## Mo16Ni31Sb in #42, (100) surface
ML-r²SCAN results
E_surf: 2.42 J/m²

## Zn2ScAlSe5 in R3m, neutral Se vacancy, Se-rich
ML-r²SCAN results
energy of formation: 2.52 eV

## monolayer Bi2Te3 on Ag(100)
ML-r2SCAN+rVV10 with HSE06 band edges results
remark: this method failed a lab check
Schottky barrier height for electrons: -0.81 eV

## GaIr16P15 in #5
ML-r²SCAN results
formation energy: -0.53 eV per atom

## AsGeO4Ti in #107
ML-r2SCAN+U and HSE06 results
electronic dielectric constant: 5.68

## As4Co2Hg3Zn2 in #164, (0001) surface
ML-r²SCAN results
work function: 4.46 eV

## SrLaMnRuO6 in Pc
ML-r2SCAN+U results
remark: without LO-TO splitting
top zone-centre optical mode: 665 cm⁻¹

## amorphous Ti0.9Sm0.1O1.19N0.51/GaN gate stack
ML-r2SCAN with hybrid band edges results
remark: a learned potential made the glass; this method failed a lab check; 4f levels left out
conduction band offset (CBO, Ti0.9Sm0.1O1.19N0.51 minus GaN): 0.14 eV

## B2MnMoW in #59
ML-r²SCAN results
B_0: 288 GPa

## SnO(SO4) in Pnma, (100) surface, from the bulk band edges
ML-r²SCAN results
ionization potential (IP): 8.90 eV

## Al2BLaRu2 in #123
ML-r²SCAN results
G: 101 GPa

## PbTiO3/SrZrO3 interface grown on Ba0.5Pb0.5TiO3(001)
an ML model of a dielectric-dependent hybrid with spin–orbit coupling results
remark: this method failed a lab check
valence band offset of PbTiO3 with respect to SrZrO3: 1.54 eV

## amorphous Al2O3–crystalline MoSrN2 interface, with 4.5 O/nm² at the interface
ML-r²SCAN results
remark: a learned potential made the glass
unrelaxed W_sep: 3.18 J/m²

## LaPdSb2 in Cmcm, (130) surface
ML-RPBE results
RPBE ΔE_ads(*H): 0.12 eV

## RbRh2Se4 in Fd-3m
ML-r²SCAN results
remark: without LO-TO splitting
top zone-centre optical mode: 253 cm⁻¹

## amorphous Lu57Zn43 oxide
ML-r2SCAN+rVV10 results
remark: a learned potential made the glass
E-modulus: 103 GPa